Estimated by a model fitted to DFT

Within surrogate r2SCAN+rVV10, I41/amd YSi2(001) on Fddd TiSi2(111) is found to have a W_sep of 1.99 J m⁻².
P4/mbm Nb3Si2(100) on P21/c Bi2O3(010) was studied in surrogate r2SCAN+rVV10 (remark: this method failed a lab check: work of separation), where its W_sep equals 1.59 J m⁻².